Values estimated by a neural network for possibly hypothetical materials (not calculations).

## tetragonal YAu4P2 [P4_2/mnm, tetragonal]
ML-DFT (r2SCAN) results
mean interband ε2 from 800 to 2500 nm: 21.7

## monoclinic Li2PaTiSe4 [P2/m, monoclinic]
ML-DFT (r2SCAN) results
mean interband ε2 from 800 to 2500 nm: 4.9

## monoclinic Ca2Au2Sn [C2/m, monoclinic]
ML-DFT (r2SCAN) results
mean interband ε2 from 800 to 2500 nm: 32.3

## tetragonal Ti2PaCo3 [P4/mmm, tetragonal]
ML-DFT (r2SCAN) results
mean interband ε2 from 800 to 2500 nm: 25.6

## tetragonal La2FIn9 [P4/mmm, tetragonal]
ML-DFT (r2SCAN) results
mean interband ε2 from 800 to 2500 nm: 61.2

## trigonal Mg2Cu3Ni3 [P-3, trigonal]
ML-DFT (r2SCAN) results
mean interband ε2 from 800 to 2500 nm: 39.4

## orthorhombic Mg3PO [Cmcm, orthorhombic]
ML-DFT (r2SCAN) results
mean interband ε2 from 800 to 2500 nm: 3.1

## tetragonal YNiIn5 [P4/mmm, tetragonal]
ML-DFT (r2SCAN) results
mean interband ε2 from 800 to 2500 nm: 32.7

## orthorhombic Sr2Ru2As [Fdd2, orthorhombic]
ML-DFT (r2SCAN) results
mean interband ε2 from 800 to 2500 nm: 22.0

## rhombohedral Zn3Ga21Pt16 [R-3, rhombohedral]
ML-DFT (r2SCAN) results
mean interband ε2 from 800 to 2500 nm: 33.4

## Hf9Cr3Ag2Rh4 [Pm]
ML-DFT (r2SCAN) results
mean interband ε2 from 800 to 2500 nm: 39.5

## tetragonal HfNi2Cu [I4/mmm, tetragonal]
ML-DFT (r2SCAN) results
mean interband ε2 from 800 to 2500 nm: 15.8

## orthorhombic La6Au5Ga [Immm, orthorhombic]
ML-DFT (r2SCAN) results
mean interband ε2 from 800 to 2500 nm: 35.7

## monoclinic Yb2CuOsO6 [C2/m, monoclinic]
ML-DFT (r2SCAN) results
mean interband ε2 from 800 to 2500 nm: 4.8

## monoclinic Sr3Ni4Sn2 [C2/m, monoclinic]
ML-DFT (r2SCAN) results
mean interband ε2 from 800 to 2500 nm: 22.9

## Pd5Mn3 [Cmmm]
ML-DFT (r2SCAN) results
mean interband ε2 from 800 to 2500 nm: 28.3